A fitted model's guesses for materials that may not exist

## tetragonal Ti$_2$La$_2$O$_5$Se$_2$ (space group I4/mmm)
ML-r²SCAN results
energy separation between the two highest valence bands: 0.001 eV

## rhombohedral ErNaTe$_2$ (space group R$\bar{3}$m)
ML-r²SCAN results
conduction-band effective mass parallel to the ab plane: 0.39 m_e